ML-r2SCAN+U gives monoclinic Ni2RbO6 [C2/c] a distance to the next valence band of its spin of 0.029 eV. ML-r2SCAN+U predicts that tetragonal WSnCrO6 [P42nm] has a distance to the next valence band of its spin of 0.068 eV. ML-r2SCAN+U gives Sr2YNi2GaO7 [Cc] a distance to the next valence band of its spin of 0.047 eV. ML-r2SCAN+U predicts that monoclinic MnCa2AsO6 [P21/m] has a distance to the next valence band of its spin of 0.063 eV.